In place of calculations or measurements, all entries below give a machine-learned model's estimate of what the named method would yield. Some random noise has been added.

For interstitial H attached to the vacancy-dopant cluster Ga3V in germanium, the ML-predicted HSE06 incremental binding energy (separate cluster and interstitial minus the combined complex, all neutral) is 2.43 eV.
In the ML-predicted HSE06 description of a vacant site bordered by one Ga and one Mg in substitutional positions in germanium, the total neutral-cluster binding energy is about 2.5 eV.
When interstitial F trapped by a complex of one vacancy and four B on adjoining lattice sites in germanium is treated with ML-predicted HSE06, the trap binding energy (last interstitial only, all species neutral, positive if trapped) is 3.0 eV.
Result for a vacant site bordered by two In in substitutional positions in Ge (Fd-3m) (remark: all defects neutral), ML-predicted HSE06 level, cumulative binding energy: about 2.2 eV.
We report the ML-predicted HSE06 neutral binding energy (referenced to the two isolated neutral defects, positive if pairing is favoured) for SiGe, ordered as zinc blende (the real alloy is random) containing interstitial Na and one Hf atom in place of a host Si atom as nearest neighbours as about 0.8 eV.
For a system consisting of interstitial Nb as a nearest neighbour of substitutional W on the Ge site in Ge, the ML-predicted HSE06 pair binding energy (neutral charge states, negative if unbound) is 2.3 eV.
[ML-predicted HSE06] The defect-pair binding energy for a pair of adjacent defects in SiGe (F-43m) comprising substitutional B on the Ge site and the Ta_Ge substitutional defect (remark: all defects neutral) is 1.12 eV.
The short answer is that the ML-predicted HSE06 sequential binding energy (energy with which the preformed neutral cluster holds one further neutral interstitial) for a vacancy whose nearest neighbours include three C in Ge after capturing Cr at an interstitial site is 4.6 eV.
For the pairing energy (isolated neutral defects minus neutral pair, positive if bound) for Si with the Co-on-Si substitution sitting right next to the B_i defect, the ML-predicted HSE06 value is about 2.70 eV.
The table lists the ML-predicted HSE06 pair binding energy (neutral charge states, negative if unbound) for the Nb_i defect immediately neighbouring the S-on-Si substitution in Si as 0.91 eV.
Within the ML-predicted HSE06 approximation, the total binding energy (fully separated minus clustered, neutral charge states throughout) for a vacancy decorated with one N and three P on adjacent substitutional sites in germanium takes the value 6.09 eV.
What does ML-predicted HSE06 give for the defect-defect binding energy of the 1NN complex of substitutional B with interstitial Zn in Ge (remark: all defects neutral)? 1.20 eV.
